Neural-network predictions for materials that may not exist (not simulated directly):

Crystal, Symmetry, Theory, Predicted Eg [eV]
Au4Nb5Si4, P2/m, ML-r2SCAN, 0.0
W2Ni2Fe2InAl, P-4m2, ML-r2SCAN, 0.0